ML-r²SCAN with hybrid band edges predicts that amorphous Sc1O0.91N0.39 on Ge (remark: a learned potential made the glass; this method failed a lab check) has a CBM of Sc$_{1}$O$_{0.91}$N$_{0.39}$ relative to Ge of 1.91 eV.